ML estimates (not first-principles results):

ML-DFT-r2SCAN gives the V_Ga⁰ defect in Sc₂Ga₂Sn [Immm, #71] (under gallium-rich conditions) a ΔEf of 1.16 eV.